Estimates from a network trained on simulations for materials that may not exist (not first-principles results).

| formula | theory | unrelaxed work of separation W_sep [J/m^2] |
|---|---|---|
| IrO2(110)/1L Bi2Te3 contact | ML-r2SCAN+rVV10 | 1.39 |
| TiN(110)/1L GaS contact | ML-r2SCAN+rVV10 | 1.87 |
| 1T-TaS2/1L α-In2Se3 (octahedral In down) contact | ML-r2SCAN+rVV10 | 0.26 |
| monolayer BiOCl on Ca2N | ML-r2SCAN+rVV10 | 2.09 |
| Re(10-10)/1L InSe contact | ML-r2SCAN+rVV10 | 4.04 |
| NiSi2(110)/1L BiOI contact | ML-r2SCAN+rVV10 | 0.29 |
| Ti3C2Cl2/1L SnO contact | ML-r2SCAN+rVV10 | 0.19 |
| Ni(111)/1L GeSe contact | ML-r2SCAN+rVV10 | 2.09 |